ML estimates for possibly hypothetical materials (not calculations)

With ML-r²SCAN, we obtain for a-Te0.8Sb0.11Zn0.09 (remark: a learned potential made the glass) a static dielectric constant of 37.4.

Calculations on Cu5O10As2 in P-1, triclinic with ML-r2SCAN+U yield an estimated band gap of 1.75 eV.

Calculations on HfCo2O6 in P-31m, trigonal with ML-r²SCAN yield a plasma frequency of 1.55 eV.

With ML-r²SCAN, we obtain for Tc4Lu2Ho2C3N3 in R3m, rhombohedral (remark: 4f levels left out) an estimated band gap of 0.00 eV.